Estimates for ideal, clean interfaces

cubic InP (110) with a 1:2 ordered perovskite Ba₃MgNb₂O₉ (11-20) overlayer by ML-r2SCAN+rVV10 -> work of separation 0.9 J/m²
tetragonal W₅Si₃ (110) with a hexagonal Hf (0001) overlayer by ML-r2SCAN+rVV10 -> work of separation 4.4 J/m²
cubic GaP (110) with an oP₁₀-CrB₄ (100) overlayer by ML-r2SCAN+rVV10 (remark: this method failed a lab check: work of separation) -> work of separation 2.9 J/m²
F-43m ZnSe(110) on Fm-3m PbF2(110) by ML-r2SCAN+rVV10 -> work of separation 0.7 J/m²
orthorhombic ZrTe₅ (010) with a bcc Ta (111) overlayer by ML-r2SCAN+rVV10 -> work of separation 2.2 J/m²
Pm-3m NdCd(110) on Fm-3m ThN(100) by ML-r2SCAN+rVV10 -> work of separation 1.8 J/m²
RuAl (110)/PbWO₄ (101) by ML-r2SCAN+rVV10 (remark: this method failed a lab check: a work of adhesion's change between two substrates) -> work of separation 0.7 J/m²
anti-Ruddlesden–Popper Ca₄Bi₂O (001) with a cubic Pd₁₃Te₃ (100) overlayer by ML-r2SCAN+rVV10 (remark: this method failed a lab check: work of separation) -> work of separation 1.8 J/m²
trigonal Pr₂O₃ (0001) with a cubic PbTe (100) overlayer by ML-r2SCAN+rVV10 -> work of separation 0.6 J/m²
cubic RuGe (100) with a tetragonal SnO (001) overlayer by ML-r2SCAN+rVV10 -> work of separation 1.3 J/m²
I-4 Ni3P(100) on Fd-3m Ge(100) by ML-r2SCAN+rVV10 (remark: this method failed a lab check: work of separation) -> work of separation 2.6 J/m²
trigonal CaI₂ (0001) with an orthorhombic Pt₃Ge₂ (101) overlayer by ML-r2SCAN+rVV10 (remark: this method failed a lab check: work of separation) -> work of separation 0.3 J/m²
C2/m Nb6C5(021) on Pm-3m KZnF3(110) by ML-r2SCAN+rVV10 (remark: this method failed a lab check: work of separation) -> work of separation 1.4 J/m²
Pm-3n Nb3Pt(110) on I-43d Y2C3(110) by ML-r2SCAN+rVV10 -> work of separation 3.5 J/m²
α-B₆O (01-12) with a tetragonal HfO₂ (100) overlayer by ML-r2SCAN+rVV10 -> work of separation 2.7 J/m²
cubic HfW₂ (100) with a L12 NbRh₃ (110) overlayer by ML-r2SCAN+rVV10 -> work of separation 5.7 J/m²
bcc Cs (110) with a hexagonal AuSn (0001) overlayer by ML-r2SCAN+rVV10 -> work of separation 0.9 J/m²
Fm-3m Th(111) on Im-3m Na(111) by ML-r2SCAN+rVV10 -> work of separation 0.8 J/m²
Pm-3n Nb3Sn(111) on R-3m Y2C(0001) by ML-r2SCAN+rVV10 -> work of separation 2.4 J/m²
cubic ScB₁₂ (110) with a rhombohedral LaCuO₃ (11-20) overlayer by ML-r2SCAN+rVV10 -> work of separation 4.6 J/m²
orthorhombic SrBi₂Ta₂O₉ (100) with a pyrite-type CuS₂ (100) overlayer by ML-r2SCAN+rVV10 (remark: this method failed a lab check: work of separation) -> work of separation 0.7 J/m²
P-6m2 TaN(10-10) on Pm-3m YPd3(110) by ML-r2SCAN+rVV10 -> work of separation 2.4 J/m²
I4/mmm Ba4As2O(110) on Immm CsO(010) by ML-r2SCAN+rVV10 -> work of separation 0.5 J/m²
cubic BaSnO₃ (110) with a hexagonal VB₂ (10-11) overlayer by ML-r2SCAN+rVV10 (remark: this method failed a lab check: work of separation) -> work of separation 2.3 J/m²
P4/nmm TaMoN(001) on Pm-3m LaCd(110) by ML-r2SCAN+rVV10 -> work of separation 1.8 J/m²
rhombohedral Bi₃Se₄ (0001) with an orthorhombic ScSi (010) overlayer by ML-r2SCAN+rVV10 -> work of separation 1.8 J/m²
cubic Si (111) with a rock-salt HoS (100) overlayer by ML-r2SCAN+rVV10 (remark: this method failed a lab check: work of separation) -> work of separation 1.6 J/m²
monoclinic CuAl (001) with a trigonal NiTe₂ (0001) overlayer by ML-r2SCAN+rVV10 -> work of separation 1.4 J/m²
hexagonal Zr₅Si₃ (10-11) with a cubic LaPd₃ (110) overlayer by ML-r2SCAN+rVV10 -> work of separation 3.7 J/m²
Pnnm CuSe2(010) on Pm-3m BaMoO3(100) by ML-r2SCAN+rVV10 -> work of separation 1.1 J/m²
I4/mmm TiAl3(112) on R-3m NaHF2(01-12) by ML-r2SCAN+rVV10 (remark: this method failed a lab check: work of separation) -> work of separation 0.6 J/m²
Pnma YScO3(100) on Fm-3m Mg2Si(110) by ML-r2SCAN+rVV10 -> work of separation 1.3 J/m²